Estimated by a model fitted to DFT

Q: What does estimated r2SCAN give for Ba_int with charge +2 in ZnS (F-43m) (zinc-blende)?
A: The hopping barrier for long-range diffusion is 0.99 eV.

Q: What does ML-predicted HSE06 give for Al on the Ga sublattice as a nearest neighbour of W substituting for Ga in wurtzite GaN (P63mc) (remark: shallow levels aren't counted)?
A: The energy of the +3/+2 transition above the valence band top is 1.2 eV.

Task: estimate the ML-predicted HSE06 result for substitutional aluminum on the hafnium sublattice paired with interstitial nickel in polar orthorhombic HfO2.
Answer: pair binding energy (Al_Hf(-1) + Ni_i(0) → Al_Hf–Ni_i(-1)) 0.72 eV

Task: estimate the ML-predicted HSE06 result for the Y_Ga-V_Ga pair in beta-Ga2O3 (C2/m) (remark: shallow levels aren't counted).
Answer: ε(0/-1) − E_V 1.57 eV

Task: estimate the estimated HSE06 result for S on P's site next to Ti on Ga's site in zinc-blende GaP (F-43m).
Answer: complex binding energy with E_F at the valence band's top -0.38 eV

Q: What does ML-r2SCAN give for Cu hopping via vacancies in In2O3 (Ia-3) (bixbyite, on In's site, paired with a vacancy of In, charge -4)?
A: The diffusion barrier is 1.96 eV.

Task: estimate the ML-predicted HSE06 result for a complex of a lithium atom occupying an aluminum site and tungsten replacing an aluminum atom in wurtzite AlN.
Answer: E_B (neutral) 5.78 eV

Q: What does estimated HSE06 give for a single O vacancy paired with the Be_i defect at nearest-neighbour distance in rhombohedral LaAlO3?
A: The pair binding energy at total charge +4 is -0.41 eV.